Surrogate-model predictions

A nearest-neighbor pair of an extra, interstitial hafnium atom and titanium at a hafnium site in polar orthorhombic HfO2 was studied in ML-estimated HSE06 (remark: shallow levels aren't counted), where its transition level above valence band (+1/0) equals 4.57 eV.